Neural-network predictions for real and hypothetical materials:

We ran ML-DD-r2SCANH with spin-orbit coupling on Ca$_{3}$LaH$_{9}$ in Cm, no. 8 and found that its predicted band gap is 3.07 eV.

When Ga(SO$_{4}$)F in P$\bar{1}$, no. 2 is calculated with an ML model of an optimally tuned hybrid with spin-orbit coupling, the predicted band gap is 9.03 eV.

We ran ML-HSE06 on Ca2Mg5Si8O22F2 in C2/m and found that its predicted band gap is 6.97 eV.

We ran ML-HSE06 on La$_{4}$Tl$_{2}$IrBr$_{2}$Cl$_{8}$ in P$\bar{4}$m2, no. 115 and found that its predicted band gap is 0.51 eV.

We ran ML-HSE06 on BiAsTe$_{3}$ in Fdd2, no. 43 and found that its predicted band gap is 0.73 eV.

We ran ML-HSE06 on PbSn$_{2}$Br$_{6}$ in C2/m, no. 12 and found that its predicted band gap is 2.94 eV.

When SnCdSe2S6 in C2 is calculated with ML-DD-r2SCANH with spin-orbit coupling, the predicted band gap is 2.00 eV.

When NaCuAl$_{2}$Te$_{4}$ in I$\bar{4}$2m, no. 121 is calculated with ML-DD-r2SCANH with spin-orbit coupling, the predicted band gap is 1.75 eV.

When Tl$_{2}$NiGeO$_{5}$ in P1, no. 1 is calculated with ML-HSE06, the predicted band gap is 1.11 eV.

When MgCd$_{4}$Te$_{5}$ in I$\bar{4}$, no. 82 is calculated with ML-HSE06, the predicted band gap is 1.91 eV.

We ran ML-HSE06 on PTe in I4/mmm, no. 139 and found that its predicted band gap is 0.00 eV.

We ran ML-HSE06 on C9H12BNO4 in P21 and found that its predicted band gap is 4.85 eV.

We ran ML-HSE06 on NiWON$_{2}$ in Pca2$_{1}$, no. 29 and found that its predicted band gap is 1.78 eV.

When RbRe$_{3}$Br$_{10}$ in C2/m, no. 12 is calculated with ML-HSE06, the predicted band gap is 1.69 eV.

When Ga$_{5}$Sn$_{6}$As$_{11}$P$_{2}$ in C2, no. 5 is calculated with ML-HSE06, the predicted band gap is 0.89 eV.

We ran ML-HSE06+D3 on La$_{4}$Te$_{3}$S$_{3}$ in R3m, no. 160 and found that its predicted band gap is 1.75 eV.

We ran ML-HSE06 on Zr$_{2}$In$_{9}$GaS$_{12}$ in P$\bar{1}$, no. 2 and found that its predicted band gap is 0.84 eV.

We ran ML-G0W0 with spin-orbit coupling on Cd2GaAgTe2Se2 in C2/c and found that its predicted band gap is 1.14 eV.

When Cs2AgRuCl6 in Fm-3m is calculated with ML-HSE06, the predicted band gap is 1.77 eV.

We ran ML-HSE06 on VZn$_{2}$AsN in Cmcm, no. 63 and found that its predicted band gap is 0.00 eV.

We ran ML-HSE06 on LiCdScCl$_{6}$ in P$\bar{3}$1c, no. 163 and found that its predicted band gap is 5.07 eV.

When Ba3NbO4 in Pmn21 is calculated with ML-HSE06, the predicted band gap is 0.04 eV.

We ran ML-DD-RSH-CAM with r2SCAN's spin-orbit coupling on Cs$_{3}$Sc$_{7}$O$_{9}$Te$_{3}$ in P6$_{3}$, no. 173 and found that its predicted band gap is 2.80 eV.

When LiBrO$_{4}$·3H$_{2}$O in P6$_{3}$mc, no. 186 is calculated with ML-HSE06, the predicted band gap is 5.62 eV.